Machine-learning estimates, not calculations

| Crystal | Theory | Remark | Work of separation [J/m²] |
|---|---|---|---|
| hexagonal Hf(101̄0) on a rhombohedral InSe(0001) substrate | estimated r²SCAN+rVV10 | this method failed a lab check: work of separation | 2.29 |
| cubic PdCu₃(111) on a bcc Cr(110) substrate | estimated r²SCAN+rVV10 | - | 3.86 |
| P4/mmm NbIr(100) on R-3m Bi2GeTe4(0001) | estimated r²SCAN+rVV10 | this method failed a lab check: work of separation | 2.04 |
| Fm-3m MgO(100) on F-43m ScNiBi(110) | estimated r²SCAN+rVV10 | - | 0.75 |
| fcc Au(111) on a L12 VRh₃(111) substrate | estimated r²SCAN+rVV10 | - | 3.32 |
| hexagonal Ta₄AlC₃(0001) on a hexagonal Cr₂AlC(101̄0) substrate | estimated r²SCAN+rVV10 | - | 3.11 |
| cubic LaS(100) on a thortveitite-type In₂Si₂O₇(010) substrate | estimated r²SCAN+rVV10 | this method failed a lab check: work of separation | 2.44 |
| hexagonal Nb₃Se₄(101̄0) on a cubic InP(110) substrate | estimated r²SCAN+rVV10 | this method failed a lab check: work of separation | 1.01 |
| Pm-3n W(100) on P63/mmc MnAs(10-11) | estimated r²SCAN+rVV10 | - | 3.56 |
| CrB-type NiB(111) on a trigonal Ag₂F(011̄1) substrate | estimated r²SCAN+rVV10 | - | 1.75 |
| B2 HoMg(100) on a tetragonal Ta₂B(001) substrate | estimated r²SCAN+rVV10 | - | 3.44 |
| hexagonal NbSe₂(0001) on a bcc V(110) substrate | estimated r²SCAN+rVV10 | - | 2.85 |
| rock-salt ThP(100) on a hexagonal Ru(0001) substrate | estimated r²SCAN+rVV10 | - | 3.11 |
| CsCl-type YbPd(111) on a trigonal HfS₂(0001) substrate | estimated r²SCAN+rVV10 | this method failed a lab check: work of separation | 1.34 |
| R-3c AlF3(0001) on Pmc21 ScAlN2(010) [wurtzite (10-10)] | estimated r²SCAN+rVV10 | - | 1.95 |
| fluorite-type PtIn₂(111) on an orthorhombic MoP₂(021) substrate | estimated r²SCAN+rVV10 | - | 1.69 |
| Pm-3m ScAl3(110) on P-43m Cu3TaTe4(100) | estimated r²SCAN+rVV10 | this method failed a lab check: work of separation | 1.21 |
| tetragonal TiAlN₂(001) [rock salt (100)] on an orthorhombic LaRh(010) substrate | estimated r²SCAN+rVV10 | - | 2.11 |
| cubic SrTl(100) on a L21 Co₂MnAl(111) substrate | estimated r²SCAN+rVV10 | - | 2.63 |
| hexagonal Ru(0001) on an orthorhombic AgCuS(001) substrate | estimated r²SCAN+rVV10 | this method failed a lab check: work of separation | 2.71 |
| rock-salt PaN(111) on a cubic PdCu₃(110) substrate | estimated r²SCAN+rVV10 | - | 3.81 |
| Im-3m Cs(100) on Pca21 PtGeSe(010) | estimated r²SCAN+rVV10 | this method failed a lab check: work of separation | 1.34 |
| Pm-3m Ni3Si(110) on I4/mmm TiAl3(001) | estimated r²SCAN+rVV10 | - | 4.63 |
| Fm-3m La(100) on C2/m CoGe(001) | estimated r²SCAN+rVV10 | - | 3.62 |
| cubic CaF₂(110) on a rhombohedral LaAlO₃(011̄2) substrate | estimated r²SCAN+rVV10 | - | 1.12 |
| orthorhombic Ni₃B(010) on a hexagonal Li₃P(101̄0) substrate | estimated r²SCAN+rVV10 | this method failed a lab check: work of separation | 2.08 |
| TiSi₂(111) [Fddd] on a tetragonal FePt(101) substrate | estimated r²SCAN+rVV10 | - | 3.17 |
| hexagonal WN(101̄0) on a cubic RuAl(100) substrate | estimated r²SCAN+rVV10 | - | 4.92 |
| Pm-3m ErMg(100) on Pnma LaGaO3(001) | estimated r²SCAN+rVV10 | this method failed a lab check: work of separation | 2.62 |
| fluorite-type DyH₂(111) on a hexagonal K₃Sb(101̄0) substrate | estimated r²SCAN+rVV10 | this method failed a lab check: work of separation | 0.45 |
| hexagonal NbAu₂(101̄0) on a hexagonal ScTe(101̄1) substrate | estimated r²SCAN+rVV10 | - | 2.6 |
| Pm-3m LaSn3(111) on P63/mmc AuSn(10-10) | estimated r²SCAN+rVV10 | - | 1.27 |